Machine-learning estimates, not calculations

Substitutional Zr on the Si sublattice diffusing with a Si vacancy, q = 0 in 4H-SiC was studied in estimated r2SCAN, where its hopping barrier for long-range diffusion equals 4.79 eV.